A fitted model's guesses for materials that may not exist:

Calculations on Cu₃Re₂O₁₀ in P1̄ with ML-HSE06 yield a predicted minimum direct energy gap of 3.47 eV.

Calculations on CsScO₂ in P6₃/mmc with ML-r²SCAN yield a predicted minimum direct energy gap of 3.72 eV.

With ML-r²SCAN+U+rVV10, we obtain for Cr₂OI₄ in C2/m a predicted minimum direct energy gap of 0.82 eV.

With ML-HSE06, we obtain for NiCCl₂ in C2/m a predicted minimum direct energy gap of 3.25 eV.